Output of a DFT surrogate for known or invented materials (not first-principles results).

ML-r2SCAN+rVV10 shifted to the HSE06 gap gives NaMg₂Zn₃Cd₂As₅ (P-1, no. 2) an absorption threshold for vertical transitions at α = 10 μm⁻¹ of 2.05 eV.

ML-r2SCAN+rVV10 and r2SCAN predicts that MoVOF9 (C2/c) has a conduction-band Fröhlich electron–phonon coupling constant of 15.8.

ML-r²SCAN predicts that Ca₃Tl₂W₂O₁₃ (P-3, no. 147) has a C12 of 85 GPa.

ML-r²SCAN predicts that Mg₃IrAu (P2₁/m, no. 11) has a current spin polarisation P of 18 %.

ML-r²SCAN predicts that Ti₃Nb₂₄Ge₂B₆ (I4/mmm, no. 139) has a root-mean-square Fermi velocity of 2.34 ×10⁵ m/s.

ML-r²SCAN gives TiNi6Ga5 (Cmmm) a cohesive energy of 4.32 eV/atom.

ML-r2SCAN+rVV10 predicts that Ag₂Bi₂Al₂Se₃Cl₈ (P-62c, no. 190) has a predicted minimum direct band gap with spin-orbit coupling of 1.29 eV.

ML-r2SCAN+rVV10 gives CuIn₃P₂Te₂ (Cmm2, no. 35) a specific heat cv at 298 K of 0.257 J/(g K).

ML-r²SCAN predicts that PtNb (Cmmm, no. 65) has an imaginary dielectric function ε2 (interband only) at 0.5 eV of 38.4.

ML-r2SCAN+rVV10 predicts that ZnInGaSe₄ (I-4, no. 82) has a volume per atom of 25.3 Å³/atom.

ML-r2SCAN shifted to the HSE06 gap gives Li₂MnSnCl₆ (R3, no. 146) an ordinary refractive index at 589 nm of 2.00.

ML-r2SCAN+rVV10 shifted to the HSE06 gap gives Rb2Pt3S4 (Fmmm) an absorption threshold for vertical transitions at α = 1 μm⁻¹ of 2.58 eV.

ML-r²SCAN predicts that InTl₂CrS₆ (P1, no. 1) (at 300 K) has a median vg (heat carriers) of 1.65 km s⁻¹.

ML-r²SCAN gives LaMn3Al9 (C2/m) a density of states at the Fermi level of 0.395 per eV per atom.

ML-r²SCAN gives Sn₂ZnAl (Amm2, no. 38) an imaginary dielectric function ε2 (interband only) at 3 eV of 16.8.

ML-r²SCAN predicts that Os₂Si₃ (Pbcn, no. 60) (at 300 K) has a Cv-weighted anharmonic phonon linewidth as % of frequency of 1.50.